compound & symmetry & case & theory & remark & result \\
\hline
glassy Si$_{24}$Y$_{14.1}$O$_{47.7}$N$_{14.2}$ & - & - & ML-r2SCAN+rVV10 & a learned potential made the glass & density (d) 3.69 g/cm3 \\
orthorhombic Sr-Y-Pd compound SrYPd$_{10}$ & Pmmm, #47 & - & ML-r2SCAN & - & free-carrier plasma frequency 4.33 eV \\
largely disordered Y3Mo on amorphous Al2O3 & - & - & ML-r2SCAN & a learned potential made the glass & unrelaxed work of separation 4.29 J/m² \\
HfSiS contact to single-layer SnS & - & - & ML-r2SCAN+rVV10 with HSE06 band edges & this method failed a lab check & barrier height Φ$_{Bn}$ 1.60 eV \\
cubic VN (100)/monoclinic LaTaO$_4$ (011) contact & - & - & ML-r2SCAN+rVV10 with HSE06 band edges & this method failed a lab check & barrier height Φ$_{Bn}$ 0.95 eV \\
orthorhombic rubidium platinum sulfide (Rb$_2$PtS$_2$) & Immm, #71 & (121) surface & ML-r2SCAN+rVV10 & - & ionization potential 3.39 eV \\
glassy gallium-silicon-arsenic-antimony-sulfur (25 at.% Ga, 9 at.% Si, 25 at.% As, 24 at.% Sb and 17 at.% S) & - & - & ML-r2SCAN+D3 & a learned potential made the glass & per-atom formation energy -0.21 eV atom⁻¹ \\
Ba4Ga6Sn6IrO27 & P-1 & (-211) surface & ML-r2SCAN & - & ionization potential 4.95 eV \\
trigonal strontium lithium calcium sulfide (Sr$_2$Li$_4$CaS$_2$) & P$\bar{3}$m1, #164 & neutral Va$_{\mathrm{Li}}$ defect, Li-rich conditions & ML-r2SCAN & - & defect formation enthalpy ΔH$_f$ 0.49 eV \\
orthorhombic barium aluminum indium telluride (Ba$_2$AlIn$_3$Te$_8$) & Imm2, #44 & - & ML-r2SCAN & without LO-TO splitting & highest Γ-point phonon frequency 312 cm^-1 \\
tetragonal GeO$_2$ & P4$_2$/mnm, #136 & H$_{\mathrm{i}}$ defect, under the most favorable growth conditions for the defect & ML-r2SCAN with HSE06 band edges & further charges may be stable & formation energy for E$_F$ in the middle of the band gap 0.45 eV \\
cubic indium oxide (In$_2$O$_3$) & Ia$\bar{3}$, #206 & Si$_{\mathrm{In}}$ defect & ML-HSE06 & further charges may be stable & (0/+) CTL above the VBM 2.60 eV \\